ML-r2SCAN, from the Fermi surface predicts that hexagonal GaN2Zr3 in P63/mmc, No. 194 has an average unscreened plasma frequency of 3.0 eV.
ML-r2SCAN with hybrid band edges predicts that a-Ti0.8Ge0.2O1.2 on top of SiGe (remark: a learned potential made the glass; this method failed a lab check) has a conduction band discontinuity (Ti0.8Ge0.2O1.2 relative to SiGe) of 0.8 eV.
ML-r2SCAN predicts that cubic Au3Ni in Pm-3m, No. 221 (remark: without LO-TO splitting) has a highest phonon wavenumber at q = 0 (without LO–TO splitting) of 177 1/cm.
ML-r2SCAN+rVV10 gives LaGdH2Cl4 in P-6m2 a conduction-band effective mass of 33 m_0.
ML-r2SCAN gives amorphous Hf0.32La0.3Zr0.27Si0.11Ox (remark: a learned potential made the glass) a static relative permittivity of 20.
ML-r2SCAN+rVV10 with HSE06 band edges gives interstitial H in LuPaO4 in I41/amd (in the growth that favours it most) (remark: further charges may be stable) a formation energy with the Fermi level at midgap of 1.0 eV.
ML-r2SCAN predicts that orthorhombic AsGaMg2N4 in Pmn21, No. 31 has a rigidity modulus of 83 GPa.
ML-r2SCAN+rVV10 gives triclinic C25H32F6NO2SbRu in P1, No. 1 a valence-band hole effective mass of 27 m_0.
ML-r2SCAN+rVV10 with HSE06 band edges gives Fm-3m Rb2O(111) on P212121 BaSiO3(001) a valence band discontinuity ΔE_v (positive if higher in Rb2O) of 3.1 eV.
ML-r2SCAN+rVV10 gives amorphous Ta0.71Ca0.17Y0.12Ox (remark: a learned potential made the glass) a ΔE_f of -3.2 eV/atom.
ML-r2SCAN+rVV10 predicts that amorphous Zr0.56Al0.24Hf0.2Ox (remark: a learned potential made the glass) has a Young's modulus E of 145 GPa.
ML-r2SCAN predicts that tetragonal GeLaNi in I41md, No. 109 has a plasma frequency of 2.8 eV.
ML-r2SCAN with HSE06 band edges predicts that the N_i defect in cubic C2MgN2 in P-43m, No. 215 (remark: further charges may be stable) has a (0/-) thermodynamic transition level above the valence band edge of 3.4 eV.
ML-r2SCAN gives LaPt2 on an AlSb(001) substrate an energy per unit interface area of 0.0 J m⁻².
ML-r2SCAN+rVV10 gives the (100) surface of Ba3InAs3 in Pnma a VBM depth below vacuum of 2.8 eV.
ML-r2SCAN with HSE06 band edges predicts that PdGa5 on a Si(110) substrate, with interfacial Sb (remark: this method failed a lab check) has an n-SBH of 0.5 eV.